According to ML-r2SCAN with HSE06 band edges, nitrogen at an interstitial site in ordered Cd0.8Mg0.2S in I-4 (at the chemical potential limit most favorable to the defect) (remark: further charges may be stable) has a defect formation energy with E_F halfway between the VBM and CBM of 4.1 eV.

At the ML-r2SCAN with HSE06 band edges level, thulium on the silver site in cubic spinel In5AgS8 in F-43m (at the chemical potential limit most favorable to the defect) (remark: further charges may be stable) shows a defect formation energy with E_F halfway between the VBM and CBM of -0.6 eV.

According to an ML model of the study of a defect (r2SCAN+rVV10, against HSE06's band edges), molybdenum on the niobium site in NbSe2Cl2 in P-1 (remark: further charges may be stable) has a ΔH_f of the defect at E_F = E_VBM + E_g/2 in its most favorable growth limit of 0.8 eV.

According to ML-r2SCAN+rVV10 with HSE06 band edges, a vanadium-on-magnesium antisite in VMg3Te4 in P-43m (at the chemical potential limit most favorable to the defect) (remark: further charges may be stable) has a defect formation energy with E_F halfway between the VBM and CBM of 1.1 eV.